Ge7 Si12 (space group P2/m) was studied in ML-DFT-r2SCAN, where its G equals 59 GPa.
Within ML-r²SCAN+U, Mn3Al6Mo5O28 (space group Cmcm) is found to have a G of 64 GPa.